{"compound": "orthorhombic perovskite strontium zirconate", "space_group": "Pnma", "system": "vacancy-mediated Sr self-diffusion, ion charge: 2, path: the easiest", "method": "ML-r²SCAN on a learned potential's paths", "migration barrier Em [eV]": 3.36}